Neural-network predictions (not simulated directly):

compound & theory & remark & ΔE$_{form}$ [eV/atom] \\
\hline
amorphous Ga24Si4Se59Te13 & ML-r2SCAN+D3 & a learned potential made the glass & -0.35 \\
a-Ge$_9$Si$_{22}$Te$_{69}$ & ML-r2SCAN+D3 & a learned potential made the glass & 0.04 \\
amorphous La62Si38 oxide & ML-r2SCAN meta-GGA & a learned potential made the glass & -3.46 \\
a-Ge$_{24}$Sb$_{52}$Te$_{24}$ & ML-r2SCAN+D3 & a learned potential made the glass & 0.04 \\
a-Ge$_{0.82}$Ta$_{0.18}$O$_{2.09}$ & ML-r2SCAN meta-GGA & a learned potential made the glass & -2.28 \\
a-GaYO$_x$N$_y$ (Ga:Y = 53:47, O:N = 91:9) & ML-r2SCAN meta-GGA & a learned potential made the glass & -2.74 \\
amorphous Se69Cr31 oxynitride with 27% N & ML-r2SCAN meta-GGA & a learned potential made the glass & -1.45 \\
a-Si$_{0.87}$La$_{0.06}$Ta$_{0.07}$O$_{2.005}$ & ML-r2SCAN meta-GGA & a learned potential made the glass & -2.97 \\
amorphous Sc45Si38Pt17 oxide & ML-r2SCAN meta-GGA & a learned potential made the glass & -3.00 \\
a-Ge$_{11}$S$_{24}$Se$_{65}$ & ML-r2SCAN+D3 & a learned potential made the glass & 0.00 \\
a-SiLaO$_x$N$_y$ (Si:La = 90:10, O:N = 65:35) & ML-r2SCAN meta-GGA & a learned potential made the glass & -2.25 \\
amorphous Sc35Si34Al31 oxide & ML-r2SCAN meta-GGA & a learned potential made the glass & -3.23 \\
a-La$_{0.5}$Al$_{0.39}$Si$_{0.06}$Ta$_{0.05}$O$_{1.58}$ & ML-r2SCAN meta-GGA & a learned potential made the glass & -3.42 \\
amorphous Si58Mg27Ta9Ti6 oxide & ML-r2SCAN meta-GGA & a learned potential made the glass & -2.93 \\
a-As$_{55}$S$_{32}$Sb$_{13}$ & ML-r2SCAN+D3 & a learned potential made the glass & 0.02 \\
a-As$_{11}$Ga$_{24}$Ge$_8$Se$_{25}$Te$_{32}$ & ML-r2SCAN+D3 & a learned potential made the glass & -0.23 \\
amorphous Si67La17Zr16 oxide & ML-r2SCAN meta-GGA & a learned potential made the glass & -3.15 \\
a-As$_{11}$S$_{78}$Si$_{11}$ & ML-r2SCAN+D3 & a learned potential made the glass & -0.18 \\
amorphous La51Si31Sr18 oxynitride with 23% N & ML-r2SCAN meta-GGA & a learned potential made the glass & -2.89 \\
amorphous Si75Sr20La5 oxynitride with 23% N & ML-r2SCAN meta-GGA & a learned potential made the glass & -2.57 \\
amorphous Mg46Si38Ti16 oxynitride with 20% N & ML-r2SCAN meta-GGA & a learned potential made the glass & -2.57 \\
a-Si$_{0.53}$La$_{0.27}$Al$_{0.14}$Ta$_{0.06}$O$_{1.825}$ & ML-r2SCAN meta-GGA & a learned potential made the glass & -3.18 \\
Ga$_{71}$Si$_{29}$ metallic glass & ML-r2SCAN+D3 & a learned potential made the glass & -0.52 \\
a-Te$_{0.9}$Sb$_{0.1}$ & ML-r2SCAN+D3 & a learned potential made the glass & 0.08 \\